Machine-learning estimates for real and hypothetical materials (not simulated directly).

EuZn2As2 (P-3m1) by ML-r2SCAN → unscreened plasma frequency 1.04 eV
Y2Mn3PdGe4 (P-4m2, #115) by ML-r2SCAN → unscreened plasma frequency 2.07 eV
ZrAu4Sn (Cmmm) by ML-r2SCAN → unscreened plasma frequency 4.14 eV
TiNi2Rh (P-4, #81) by ML-r2SCAN → unscreened plasma frequency 3.18 eV